A fitted model's guesses for materials that may not exist (not calculations).

TiS2O8 (Pmn21) / ML-DFT (r2SCAN) / largest squared electromechanical coupling factor for thickness-shear vibration 0.7 %
LiSe3 (P1) / ML-r2SCAN+rVV10 and r2SCAN / largest squared electromechanical coupling factor for thickness-shear vibration 8.0 %
SiS3 (P-421m) / ML-r2SCAN+rVV10 and r2SCAN / largest squared electromechanical coupling factor for thickness-shear vibration 0.1 %
AgZnAlSe3 (Cm) / ML-r2SCAN+rVV10 and r2SCAN / largest squared electromechanical coupling factor for thickness-shear vibration 1.2 %
Fr2SiB4O9 (C2) / ML-r2SCAN and HSE06 / largest squared electromechanical coupling factor for thickness-shear vibration 0.9 %
LaScO2Se (P1) / ML-DFT (r2SCAN) / largest squared electromechanical coupling factor for thickness-shear vibration 5.1 %
Li2La3Rh2Se3Cl3O16 (P3m1) / ML-r2SCAN and HSE06 / largest squared electromechanical coupling factor for thickness-shear vibration 1.8 %
SrYTe3AsSe10 (R3m) / ML-r2SCAN+rVV10 and r2SCAN / largest squared electromechanical coupling factor for thickness-shear vibration 8.5 %